Neural-network predictions for known or invented materials (not simulated directly).

When CsKCo2Cl8 [P-1] is calculated with ML-r2SCAN+U, the predicted band-gap energy is 1.53 eV. We ran ML-RPBE on a (105)-oriented N2 Sc1 Ta1 surface [I4₁/amd, #141] and found that its RPBE adsorption energy of O is -1.77 eV. When Fe1 Ge4 Sm2 [Amm2, #38] is calculated with ML-r2SCAN, the unscreened plasma frequency is 2.33 eV. When 1L SnS/Ru (0001) is calculated with ML-r2SCAN+rVV10 with HSE06 band edges (remark: this method failed a lab check), the n-type barrier height is 0.82 eV.